Formula; Symmetry; System; Functional; Remark; Result
GdBiS3; Pnma; at 300 K; ML-r²SCAN; -; lattice contribution to thermal conductivity in the isotopically pure limit 1.6 W/mK
Cr9O2Hf8; No. 2; (120) surface; ML-r²SCAN; -; surface formation energy 2.1 J m⁻²
a-Hf24.2Zr10.5Ca1.4O49.8N14; -; -; ML-r²SCAN; a learned potential made the glass; static dielectric constant ε_0 23
Ti4NbC4; C2/m; (101) surface; ML-r²SCAN; -; surface formation energy 2.1 J m⁻²
C3H6ON2; No. 88; (100) surface; ML-r²SCAN; -; surface formation energy 0.1 J m⁻²
Cs3IO4; No. 19; -; ML-r2SCAN+rVV10; -; hole effective mass m_h* 10 m_0
MgCdGe2P4; I-4; neutral Mg vacancy, Mg-rich; ML-r2SCAN+rVV10; -; defect formation energy 4.1 eV
RhSi; P213; Rh and Si on each other's sites, charge: 0; ML-r²SCAN; -; formation energy of a pair of neighbouring anti-site defects 3.3 eV
Ba2Sc3TaC9N18; No. 64; nitrogen interstitial (N_i); ML-HSE; further charges may be stable; (0/-) defect level above the top of the valence band 1.9 eV
potassium calcium niobate; No. 4; interstitial hydrogen atom (H_i); an ML model of the study of a defect (r2SCAN, against HSE06's band edges, with one trapped carrier's self-interaction removed); further charges may be stable; mid-gap defect formation energy in the most favourable chemical-potential limit -0.5 eV
Sr3Th3Te2P6Pt; No. 1; -; ML-r2SCAN+rVV10; -; r2SCAN-BTE orientationally averaged lattice thermal conductivity at room temperature in the isotopically pure limit 2.1 W/mK
Zn0.0625Mg0.9375S0.625Se0.125Te0.25/In0.6875Ga0.3125As0.6875P0.3125 heterostructure (substrate: InP(001)); -; -; ML-HSE06+SOC; this method failed a lab check; valence band discontinuity ΔE_v (positive if higher in Zn0.0625Mg0.9375S0.625Se0.125Te0.25) -1.1 eV